Estimates, from a fitted model

# ML-estimated enthalpy of formation ΔH_f [eV/atom]; ML-estimated point of fusion [K]; ML-estimated Debye temperature θ_D [K]
In1.86Co0.14O3: -1.85, 1900, 418
MnAs₂H₂S₂F₂₄: -2.04, 310, 193
Ag₁₂Ge₃Bi₄Te₆S₁₂: -0.24, 890, 159
NaLi₅V₃: 0.13, 750, 301
AlTiRh₂ (Fm3̄m, #225): -0.97, 2100, 405
Rb₂PdI₄: -1.10, 710, 106
RuSb0.095S1.805: -0.64, 1700, 473
CuSiO: -1.07, 1100, 428
F₄H₃Na: -2.04, 330, 306
NaGa: -0.17, 740, 262
Cd₂C₂S₃I₄: -0.19, 640, 133
Na₃MoN₃: -0.47, 1000, 389
Cs₂NaTbCl₆: -2.50, 1100, 190
YbBe₂: -0.07, 1400, 354
Rb₇C₂Br₃O₁₅: -1.12, 760, 209
NiH₂SeO₅ (C2/c, #15): -1.04, 850, 400
FeBrO: -1.25, 1000, 234
MoS₅: -0.39, 660, 205
MgH₈Br₂O₄: -1.25, 560, 299
sodium manganate(VII): -1.36, 620, 287
Na2Bi3IO8: -1.21, 980, 233
RbAsH₆: -0.04, 390, 210
Pb0.977Fe0.023O: -1.14, 1100, 170
Zn₂Si: -0.06, 990, 413
La5Al2: -0.30, 1100, 173
Ta₃.₉₂Ge₀.₀₈ (Pm3̄n, #223): -0.05, 2700, 260
Dy5S7: -2.35, 2000, 287
YbNiSn4: -0.44, 1000, 222
Cs₂CuCl₃.₅Br₀.₅: -1.68, 690, 133
Zn₂MnH₄Se₂O₁₂: -1.24, 810, 370
Nb₃O₂: -1.75, 2200, 479
Ta3Ge: -0.24, 2500, 257